Machine-learning estimates:

- Rh9Nb2Sb [P4/mmm, No. 123]: ML-r2SCAN optical reflectivity R at 550 nm 64 %